Machine-learning estimates, not calculations

## P4/mmm TiAl(110) on Pa-3 PdSb2(100)
surrogate r²SCAN+rVV10 results
work of separation: 2.08 J/m2

## Pm-3m VTc(111) on P63/mmc MoTe2(0001)
surrogate r²SCAN+rVV10 results
remark: this method failed a lab check: work of separation
work of separation: 1.63 J/m2

## cubic ThN(100) grown on hcp Lu(10-10)
surrogate r²SCAN+rVV10 results
work of separation: 2.3 J/m2

## rutile RuO2(101) grown on WC-type ZrTe(10-10)
surrogate r²SCAN+rVV10 results
work of separation: 0.47 J/m2

## NiAl(110)/Sb2O3(100) interface
surrogate r²SCAN+rVV10 results
remark: this method failed a lab check: a work of adhesion's change between two substrates
work of separation: 0.39 J/m2

## α2-Ti3Al(0001) grown on SiO2(001) [P4_12_12]
surrogate r²SCAN+rVV10 results
remark: this method failed a lab check: work of separation
work of separation: 2.73 J/m2

## tetragonal NbP(103) grown on hexagonal AlB2(0001)
surrogate r²SCAN+rVV10 results
work of separation: 2.57 J/m2

## Ga(010)/anatase-type TiO2(101) interface
surrogate r²SCAN+rVV10 results
remark: this method failed a lab check: a work of adhesion's change between two substrates
work of separation: 0.58 J/m2

## orthorhombic LaRh(010) grown on α-Ga(111)
surrogate r²SCAN+rVV10 results
work of separation: 2.3 J/m2

## orthorhombic Sr2Ge(100) grown on hexagonal BaAgSb(10-10)
surrogate r²SCAN+rVV10 results
work of separation: 0.94 J/m2

## tetragonal ZrS(001) grown on tetragonal BaMoO4(101)
surrogate r²SCAN+rVV10 results
remark: this method failed a lab check: work of separation
work of separation: 0.6 J/m2

## hexagonal WN(10-10) grown on chalcopyrite MgGeP2(001)
surrogate r²SCAN+rVV10 results
remark: this method failed a lab check: work of separation
work of separation: 1.28 J/m2

## cubic TiIr3(100) grown on rock-salt ThSe(100)
surrogate r²SCAN+rVV10 results
work of separation: 3.26 J/m2

## fcc Pt(111) grown on rhombohedral NdAlO3(0001)
surrogate r²SCAN+rVV10 results
remark: this method failed a lab check: work of separation
work of separation: 1.1 J/m2

## hexagonal Nb2AlC(0001) grown on tetragonal ZrSiSe(001)
surrogate r²SCAN+rVV10 results
work of separation: 2.74 J/m2

## Pm-3m Ni3Si(111) on F-43m GaSb(111)B
surrogate r²SCAN+rVV10 results
remark: this method failed a lab check: work of separation
work of separation: 2.16 J/m2

## cubic CoAl(110) grown on tetragonal BaO2(001)
surrogate r²SCAN+rVV10 results
remark: this method failed a lab check: work of separation
work of separation: 3.78 J/m2

## orthorhombic YCuS2(001) grown on rhombohedral NaInSe2(10-11)
surrogate r²SCAN+rVV10 results
work of separation: 0.48 J/m2

## hexagonal MoN(11-20) grown on cubic AlAs(110)
surrogate r²SCAN+rVV10 results
remark: this method failed a lab check: work of separation
work of separation: 1.84 J/m2

## Pt(111)/OsO2(110) interface
surrogate r²SCAN+rVV10 results
remark: this method has passed no lab check, and failed one on pairs that react
work of separation: 1.98 J/m2

## Pm-3n V3Sb(100) on Pca21 ZrO2(110)
surrogate r²SCAN+rVV10 results
remark: this method failed a lab check: work of separation
work of separation: 2.58 J/m2

## cubic ScPt3(100) grown on hexagonal BaAgSb(10-10)
surrogate r²SCAN+rVV10 results
remark: this method failed a lab check: work of separation
work of separation: 1.8 J/m2

## Rh(111)/NiSi(111) interface
surrogate r²SCAN+rVV10 results
remark: this method has passed no lab check, and failed one on pairs that react
work of separation: 4.7 J/m2

## tetragonal Cu2CdSnS4(001) grown on tetragonal AgLaOS(102)
surrogate r²SCAN+rVV10 results
work of separation: 0.72 J/m2

## hexagonal TaB2(0001) grown on tetragonal CuAl2(211)
surrogate r²SCAN+rVV10 results
work of separation: 4.15 J/m2

## rock-salt TbN(100) grown on hexagonal CaAgP(10-10)
surrogate r²SCAN+rVV10 results
work of separation: 1.28 J/m2

## orthorhombic Bi2SiO5(110) grown on cubic AlP(110)
surrogate r²SCAN+rVV10 results
work of separation: 1.93 J/m2

## hexagonal Pt2Ge(10-11) grown on tetragonal MnGa(001)
surrogate r²SCAN+rVV10 results
work of separation: 3.94 J/m2

## monoclinic Nb6C5(021) grown on cubic LaSe(100)
surrogate r²SCAN+rVV10 results
work of separation: 1.65 J/m2

## monoclinic PbTi3O7(100) grown on antiperovskite Sr3BiN(110)
surrogate r²SCAN+rVV10 results
work of separation: 1.24 J/m2

## P63/mmc PdTe(0001) on P63/mmc Nd(0001)
surrogate r²SCAN+rVV10 results
work of separation: 2.89 J/m2

## tetragonal Ni2B(101) grown on monoclinic Nb2O5(001)
surrogate r²SCAN+rVV10 results
remark: this method failed a lab check: work of separation
work of separation: 1.46 J/m2